ML estimates (not calculations)

ML-r2SCAN+rVV10 predicts that C16H12BrAs3S in P-1 has a hole density of states mass of 7.7 m_e.